Predictions of a model fitted to DFT for known or invented materials (not first-principles results):

Calculations on the (010) La2Pt3Si5 surface (Cmc21) with ML-RPBE yield an adsorption energy of H by RPBE of -0.21 eV.
With ML-DFT-r2SCAN, we obtain for RaCd3Sn4O12 (Im-3) (at 300 K) an isotopically pure lattice thermal conductivity of 4.8 W/(m K).
With ML-r²SCAN+rVV10, we obtain for C18H10F4 (P-1) (remark: without LO-TO splitting) a top optical phonon of 3152 cm⁻¹.
With ML-DFT-r2SCAN, we obtain for the (100) RbTiCdAs2 surface (I-4m2) a surface energy of 0.41 J/m².
With ML-r²SCAN+rVV10, we obtain for a cubic CoSi2(111)/chalcopyrite MgGeAs2(100) stack (remark: this method failed a lab check) a work of separation of 1.56 J/m².
With ML-DFT-r2SCAN, we obtain for Sr12Zr4Ga3Bi5 (Pm) (remark: without LO-TO splitting) a top optical phonon of 220 cm⁻¹.
Calculations on Li3Co(SbO2)6 (Fd-3m) with ML-r²SCAN+U (remark: without LO-TO splitting) yield a top optical phonon of 722 cm⁻¹.
With ML-DFT-r2SCAN, we obtain for the (10-1) Li2SrW2O8 surface (P21/c) an ionization potential of 7.40 eV.
Calculations on the (001) surface of Sc2O2Se (I4/mmm) with ML-r²SCAN+rVV10 yield an ionization potential of 6.64 eV.
Calculations on Co9Ge (R32) with ML-DFT-r2SCAN yield an energy of formation of 0.02 eV per atom.
Calculations on the (11-20) surface of Ga2Pd12W6Au (R-3m) with ML-DFT-r2SCAN yield a work function of 4.74 eV.
With ML-DFT-r2SCAN, we obtain for amorphous scandium silicon aluminum oxide (Sc0.48Si0.47Al0.05O1.735) (remark: a learned potential made the glass) a formation energy of -3.26 eV/atom.